Neural-network predictions for materials that may not exist (not first-principles results)

Q: What does ML-r2SCAN+rVV10 shifted to the HSE06 gap give for C4H10BrNO [P-1]?
A: The Δn(λ → ∞) is 0.055.

Q: What does ML-r2SCAN shifted to the HSE06 gap give for Tl4ScIr3S8 [R-3m]?
A: The Δn(λ → ∞) is 0.147.

Q: What does ML-r2SCAN shifted to the HSE06 gap give for Ba2SrV2O8 [R-3m]?
A: The Δn(λ → ∞) is 0.0236.

Task: estimate the ML-r2SCAN+U shifted to the HSE06 gap result for NiZn2O4 [P2_1].
Answer: Δn(λ → ∞) 0.196

Task: estimate the ML-r2SCAN shifted to the HSE06 gap result for Er2(CO3)3 [I4/mmm].
Answer: Δn(λ → ∞) 0.157

Task: estimate the ML-r2SCAN+rVV10 shifted to the HSE06 gap result for PbMo2O5(SeO3)2 [P2_12_12].
Answer: Δn(λ → ∞) 0.134

Q: What does ML-r2SCAN+rVV10 shifted to the HSE06 gap give for K4Rb6HgBi6Cl30 [P321]?
A: The Δn(λ → ∞) is 0.0046.

Task: estimate the ML-r2SCAN shifted to the HSE06 gap result for Tl3InTe4W2O18 [P1].
Answer: Δn(λ → ∞) 0.079

Q: What does ML-r2SCAN shifted to the HSE06 gap give for Cs5HfH9F6 [P-62m]?
A: The Δn(λ → ∞) is 0.0137.

Q: What does ML-r2SCAN+rVV10 shifted to the HSE06 gap give for Sr3Te2Se [P2]?
A: The Δn(λ → ∞) is 0.0029.

Q: What does ML-r2SCAN+rVV10 shifted to the HSE06 gap give for CoNF5 [C2/m]?
A: The Δn(λ → ∞) is 0.146.

Q: What does ML-r2SCAN+rVV10 shifted to the HSE06 gap give for RaAl2H2CCl9 [P2/c]?
A: The Δn(λ → ∞) is 0.0237.